Rb2ThIrO6 (rubidium thorium iridium oxide) in Cmcm, no. 63 by ML-r2SCAN => incompressibility 83 GPa
Th3HfSe2 (thorium hafnium selenide) in P-3m1, no. 164, (0001) surface plane by ML-r2SCAN+rVV10 => WF 3.79 eV
InAs0.4375P0.5625/InAs on AlAs0.3125Sb0.6875(110) by ML-HSE06 + spin-orbit coupling (remark: this method failed a lab check) => band offset VBM(InAs0.4375P0.5625) − VBM(InAs) -0.27 eV
In0.25Ga0.75As0.125Sb0.875/Si1−xGex (x = 0.34375) heterojunction, coherently strained to (001)-oriented Si by ML-HSE06 + spin-orbit coupling (remark: this method failed a lab check) => band offset CBM(Si0.65625Ge0.34375) − CBM(In0.25Ga0.75As0.125Sb0.875) -0.06 eV